Ta3VW (Pmmm) by ML-r2SCAN → mean linear thermal expansion at 300 K 6.2 ppm/K
Fe3Si2NiAu2 (P4/mmm, #123) by ML-r2SCAN → mean linear thermal expansion at 300 K 14.9 ppm/K
Mg2SbS (P-6m2, #187) by ML-r²SCAN, quasi-harmonic to first order → mean linear thermal expansion at 300 K by r2SCAN 17.8 10⁻⁶/K
Zr7Fe4SnPt3 (R3m) by ML-r²SCAN, quasi-harmonic to first order → mean linear thermal expansion at 300 K by r2SCAN 8.8 10⁻⁶/K
TaV2C2 (R-3m, #166) by ML-r²SCAN, quasi-harmonic to first order → mean linear thermal expansion at 300 K by r2SCAN 5.2 10⁻⁶/K
Cr3RhC (Pm-3m, #221) by ML-r²SCAN, quasi-harmonic to first order → mean linear thermal expansion at 300 K by r2SCAN 8.4 10⁻⁶/K
Ac2Mo2O7 (I4_1/a, #88) by ML-r²SCAN+U → mean linear thermal expansion at 300 K 8.1 ppm/K
NbGa7Sb8 (Pc, #7) by ML-r2SCAN → mean linear thermal expansion at 300 K 7.0 ppm/K